Machine-learning estimates, not calculations

Compound & Symmetry & System & Theory & Remark & Result \\
\hline
h-BN & P63/mmc & Re on B's site next to Re on B's site & estimated HSE06 & shallow levels aren't counted & transition level above valence band (-1/-2) 5.2 eV \\
beta-silicon nitride & P6$_{3}$/m, no. 176 & substitutional C impurity at the N site next to a substitutional B impurity at the Si site & ML-estimated HSE06 & shallow levels aren't counted & transition level above valence band (+1/0) 0.72 eV \\
rhombohedral lanthanum aluminate & - & diffusion of interstitial vanadium, q=+5 & ML-r2SCAN & - & migration barrier 2.66 eV \\
zinc-blende gallium arsenide & - & vacancy-mediated Mn diffusion on the Ga sublattice, q=+1 & ML-HSE06 & - & migration barrier 2.32 eV \\
alpha-alumina & R-3c, no. 167 & substitutional Y impurity at the Al site next to a substitutional Na impurity at the Al site & ML-predicted HSE06 & - & binding energy (positive if they attract) (between neutral defects) 0.53 eV \\
4H-silicon carbide & - & substitutional vanadium impurity at the Si site next to a substitutional Lu impurity at the Si site & ML-HSE06 & shallow levels aren't counted & transition level above valence band (0/-1) 1.66 eV \\
hexagonal lanthanum oxide & - & substitutional Si impurity at the La site next to a substitutional Ca impurity at the La site & ML-estimated HSE06 & - & binding energy (positive if they attract) (Ca_La(0) + Si_La(+1) → Ca_La–Si_La(+1)) 0.43 eV \\
CaF2 & Fm-3m & Pd migration by the interstitial mechanism, fluorite-type, charge +2 & estimated r2SCAN & - & migration barrier 2.08 eV \\
C & Fd-3m & I migration by the interstitial mechanism, diamond-cubic, charge +3 & estimated r2SCAN & - & migration barrier 4.55 eV \\
zinc-blende gallium phosphide & F-43m, no. 216 & substitutional Sc impurity at the Ga site next to a substitutional F impurity at the P site & ML-estimated HSE06 & - & binding energy (positive if they attract) (F_P(+1) + Sc_Ga(0) → F_P–Sc_Ga(+1)) 0.76 eV \\
monoclinic hafnium oxide & P2$_{1}$/c, no. 14 & substitutional Zr impurity at the Hf site next to a substitutional Te impurity at the O site & ML-predicted HSE06 & shallow levels aren't counted & transition level above valence band (+4/+2) 1.31 eV \\
wurtzite aluminum nitride & P6$_{3}$mc, no. 186 & substitutional Mn impurity at the Al site next to an Al-on-N antisite & ML-predicted HSE06 & - & binding energy (positive if they attract) (Al_N(+1) + Mn_Al(-1) → Al_N–Mn_Al(0)) 2.48 eV \\
ordered Hf$_{0.5}$Zr$_{0.5}$O$_{2}$ & Pc, no. 7 & substitutional W impurity at the Zr site next to a substitutional In impurity at the Hf site, ordered alloy & ML-HSE06 & shallow levels aren't counted & transition level above valence band (-2/-4) 5.16 eV \\
diamond-cubic germanium & Fd-3m, no. 227 & vanadium interstitial defect next to an As substitutional & estimated HSE06 & shallow levels aren't counted & transition level above valence band (+2/+1) 0.3 eV \\
monoclinic gallium oxide & - & Ni interstitial defect next to a substitutional Sn impurity at the Ga site & surrogate HSE06 & - & binding energy (positive if they attract) (Sn_Ga(+1) + Ni_i(0) → Sn_Ga–Ni_i(+1)) 0.08 eV \\
hafnon (hafnium silicate) & - & substitutional Ta impurity at the Si site next to a substitutional La impurity at the Hf site & ML-predicted HSE06 & - & binding energy (positive if they attract) (between neutral defects) 5.48 eV \\
anatase (titanium dioxide) & - & Cu interstitial defect next to a Ti vacancy & estimated HSE06 & - & binding energy (positive if they attract) (between neutral defects) 3.52 eV \\
wurtzite gallium nitride & P6$_{3}$mc, no. 186 & H interstitial defect next to a substitutional W impurity at the Ga site & ML-estimated HSE06 & - & binding energy (positive if they attract) (W_Ga(+1) + H_i(-1) → W_Ga–H_i(0)) 1.39 eV \\
monoclinic ZrO2 & P21/c & W on Zr's site next to interstitial Be & estimated HSE06 & - & binding energy (positive if they attract) (W_Zr(-1) + Be_i(-1) → W_Zr–Be_i(-2)) 0.82 eV \\
Cu2O & Pn-3m & P on Cu's site next to Re on Cu's site & ML-estimated HSE06 & - & binding energy (positive if they attract) (between neutral defects) 0.03 eV \\
cassiterite (tin dioxide) & - & Ni interstitial defect next to a substitutional Si impurity at the Sn site & ML-HSE06 & - & binding energy (positive if they attract) (between neutral defects) 0.7 eV \\
zinc-blende ZnSe & - & Se vacancy next to a substitutional Cu impurity at the Zn site & ML-estimated HSE06 & - & binding energy (positive if they attract) (Cu_Zn(-1) + v_Se(+2) → Cu_Zn–v_Se(+1)) 1.19 eV \\
α-SnO & P4/nmm & N on O's site next to S on O's site & ML-HSE06 & - & binding energy (positive if they attract) (N_O(-1) + S_O(0) → N_O–S_O(-1)) 0.02 eV \\
rutile germanium dioxide & P4$_{2}$/mnm, no. 136 & Be interstitial defect next to a substitutional Ta impurity at the Ge site & ML-predicted HSE06 & - & binding energy (positive if they attract) (Fermi level at the valence band's top) -0.68 eV \\
c-silicon & - & vanadium interstitial defect next to a N substitutional & ML-predicted HSE06 & - & binding energy (positive if they attract) (between neutral defects) 2.32 eV \\
zinc-blende CdTe & F-43m & Be on Cd's site next to Se on Te's site & estimated HSE06 & - & binding energy (positive if they attract) (Be_Cd(0) + Se_Te(0) → Be_Cd–Se_Te(0)) -0.08 eV \\
SiO2 & P3221 & Cr migration by the interstitial mechanism, α-quartz, charge +3 & ML-estimated r2SCAN & - & migration barrier 0.48 eV \\
zinc-blende ZnTe & - & diffusion of interstitial P, q=+3 & estimated r2SCAN & - & migration barrier 0.96 eV \\
zinc-blende Si$_{0.5}$Ge$_{0.5}$ & - & substitutional Pd impurity at the Si site next to a substitutional B impurity at the Ge site, ordered alloy & ML-estimated HSE06 & - & binding energy (positive if they attract) (Fermi level at the conduction band's bottom) -0.37 eV \\
bixbyite indium oxide & Ia-3, no. 206 & C interstitial defect next to a substitutional Zr impurity at the In site & ML-HSE06 & - & binding energy (positive if they attract) (Zr_In(+1) + C_i(0) → Zr_In–C_i(+1)) 0.33 eV \\
AlAs & F-43m & Si migration by the interstitial mechanism, zinc-blende, charge 0 & surrogate r2SCAN & - & migration barrier 0.87 eV \\
rhombohedral yttrium oxyfluoride & - & diffusion of interstitial La, q=+3 & ML-estimated r2SCAN & - & migration barrier 2.33 eV \\